These calculated values have been blurred a little, so none is exact

approximate HSE gives a Ca dopant on an Al site adjacent to a Ca dopant on an Al site (Ca_Al–Ca_Al) in alpha-alumina (remark: the host may rearrange around Ca_Al–Ca_Al(+2)) a binding energy (positive if they attract) (Ca_Al(+1) + Ca_Al(+1) → Ca_Al–Ca_Al(+2)) of 0.63 eV.
approximate HSE predicts that a vacancy of Si next to a vacancy of Si in diamond cubic Si (Fd-3m) has a binding energy (positive if they attract) (between neutral defects) of 1.94 eV.
approximate HSE predicts that N on O's site next to Zn on Ga's site in beta-Ga2O3 (C2/m) (remark: the host may rearrange around N_O–Zn_Ga(+4)) has a binding energy (positive if they attract) (N_O(+4) + Zn_Ga(0) → N_O–Zn_Ga(+4)) of 1.35 eV.
approximate HSE predicts that a Sc dopant on a Ga site adjacent to a F dopant on a N site (Sc_Ga–F_N) in gallium nitride has a binding energy (positive if they attract) (between neutral defects) of 0.32 eV.
approximate r²SCAN predicts that Cu interstitial migration in polar orthorhombic hafnium oxide (Pca21) (q=+1) has a migration barrier (along [0 0 1]) of 0.78 eV.
approximate HSE gives a H interstitial adjacent to a Ga dopant on a Mg site (H_i–Ga_Mg) in magnesium oxide a transition level above valence band (+2/0) of 4.36 eV.
approximate HSE gives a H interstitial adjacent to an Y dopant on a Ge site (H_i–Y_Ge) in alpha-quartz germanium dioxide (P3121) (remark: Y_Ge can rearrange into a lower defect) a binding energy (positive if they attract) (Y_Ge(-1) + H_i(+1) → Y_Ge–H_i(0)) of 1.71 eV.
approximate HSE predicts that a Sr dopant on a Hf site adjacent to a Mg dopant on a Hf site (Sr_Hf–Mg_Hf) in monoclinic ordered Hf0.5Zr0.5O2 (Pc) (compositionally ordered alloy) (remark: the host may rearrange around Mg_Hf–Sr_Hf(+1); the host may rearrange around Mg_Hf(+1); a lower state of Mg_Hf(+1) may be missing) has a binding energy (positive if they attract) (Mg_Hf(+1) + Sr_Hf(0) → Mg_Hf–Sr_Hf(+1)) of 1.28 eV.
approximate HSE predicts that Al on Ge's site next to B on Ge's site in diamond-cubic Ge (Fd-3m) has a binding energy (positive if they attract) (between neutral defects) of -0.23 eV.
approximate HSE gives C on Si's site next to interstitial F in alpha-quartz SiO2 (P3221) (remark: C_Si–F_i(+1) can rearrange into a lower defect; C_Si–F_i(0) can rearrange into a lower defect; C_Si–F_i can rearrange into a lower defect) a transition level above valence band (+1/0) of 1.85 eV.
approximate HSE predicts that a P dopant on a Si site adjacent to a N dopant on an O site (P_Si–N_O) in zircon (ZrSiO4) (remark: the host may rearrange around N_O–P_Si(+3)) has a transition level above valence band (+3/+2) of -0.24 eV.
approximate HSE gives a Ge dopant on a Si site adjacent to a B dopant on a C site (Ge_Si–B_C) in 4H-silicon carbide (P63mc) a binding energy (positive if they attract) (B_C(-1) + Ge_Si(0) → B_C–Ge_Si(-1)) of 0.14 eV.
approximate HSE predicts that a S dopant on an O site adjacent to a Li dopant on a Zn site (S_O–Li_Zn) in zinc oxide has a transition level above valence band (+1/-1) of 0.74 eV.
approximate HSE predicts that a B dopant on a Si site adjacent to an Al dopant on a Si site (B_Si–Al_Si) in orthorhombic disilicon dinitride oxide (Cmc21) has a transition level above valence band (-1/-2) of 1.8 eV.
approximate HSE predicts that a F interstitial adjacent to an Al dopant on a Zn site (F_i–Al_Zn) in monoclinic IGZO (P2/m) (compositionally ordered alloy) (remark: the host may rearrange around Al_Zn–F_i(+1)) has a transition level above valence band (+1/0) of 0.12 eV.
approximate HSE gives an O vacancy adjacent to a Zr dopant on an In site (V_O–Zr_In) in bixbyite indium oxide (Ia-3) a binding energy (positive if they attract) (Zr_In(+1) + v_O(+1) + e⁻ → Zr_In–v_O(+1)) of -1.06 eV.
approximate HSE gives a Ti dopant on a Hf site adjacent to a Si-on-Hf antisite defect (Ti_Hf–Si_Hf) in hafnon (hafnium silicate) a binding energy (positive if they attract) (Si_Hf(-1) + Ti_Hf(-1) → Si_Hf–Ti_Hf(-2)) of 0.21 eV.
approximate HSE gives a N-on-B antisite defect adjacent to a Mg dopant on a B site (N_B–Mg_B) in h-boron nitride a transition level above valence band (+2/+1) of 0.59 eV.
approximate HSE predicts that N on O's site next to interstitial H in monoclinic ZrO2 (P21/c) has a transition level above valence band (+2/0) of 1.98 eV.
approximate HSE gives an O vacancy adjacent to a Zn dopant on a Sn site (V_O–Zn_Sn) in rutile tin dioxide a transition level above valence band (+2/+1) of 0.08 eV.
approximate HSE gives a N dopant on an O site adjacent to an Al dopant on a Sc site (N_O–Al_Sc) in cubic scandium oxide (Ia-3) a binding energy (positive if they attract) (Al_Sc(0) + N_O(+4) → Al_Sc–N_O(+4)) of 0.61 eV.
approximate HSE predicts that a Si dopant on an In site adjacent to a Be dopant on an In site (Si_In–Be_In) in indium phosphide has a binding energy (positive if they attract) (Fermi level at the valence band's top) of 0.5 eV.
approximate r²SCAN predicts that Ga interstitial migration in garnet YAG (Ia-3d) (q=+1) has a migration barrier (in all three dimensions) of 1.07 eV.
approximate HSE gives a C dopant on a N site adjacent to a C dopant on a N site (C_N–C_N) in aluminum nitride (remark: C_N–C_N(+4) may not be converged) a binding energy (positive if they attract) (C_N(+1) + C_N(+3) → C_N–C_N(+4)) of 3.78 eV.